These calculated values have been blurred a little, so none is exact

compound & symmetry & case & functional & remark & result \\
\hline
4H-SiC & - & complex of a vanadium substitutional on Si and a P substitutional on Si & approximate HSE06 & - & binding energy (positive if they attract) (P_Si(+1) + vanadium_Si(0) → P_Si–vanadium_Si(+1)) 0.39 eV \\
InGaZnO4 & P2/m & substitutional W on the In sublattice, an ordered alloy & approximate HSE06 & W_In(+3) may not be converged & +3/+2 level relative to the VBM 1.92 eV \\
monoclinic HfO2 & P21/c & Sn_Hf-Ta_Hf pair & approximate HSE06 & some electrons of Sn_Hf–Ta_Hf(-2) may be the host's own & transition level above valence band (-1/-2) 4.77 eV \\
θ-Al2O3 & C2/m & nearest-neighbour configuration of the H interstitial and F occupying one O site & approximate HSE06 & - & binding energy for all-neutral constituents 4.03 eV \\
β-Ga2O3 & - & aluminum atom occupying a gallium site paired with nitrogen substituting for oxygen & approximate HSE06 & - & fixed-charge binding energy (q = +1) 0.3 eV \\
HfZrO4 & Pc & Ta at a site normally held by Hf adjacent to Sr occupying one Hf site, an ordered alloy & approximate HSE06 & - & reaction energy gain for Sr_Hf(-2) + Ta_Hf(+1) → Sr_Hf–Ta_Hf(-1) 0.33 eV \\
wurtzite GaN & - & Be on Ga's site next to Sn on Ga's site & approximate HSE06 & - & complex binding energy with E_F at the valence band's top -0.21 eV \\
monoclinic ZrO2 & - & nearest-neighbor pair of a H_i interstitial and a Nb_Zr substitution & approximate HSE06 & - & (+2/+1) level measured from the valence band maximum 3.47 eV \\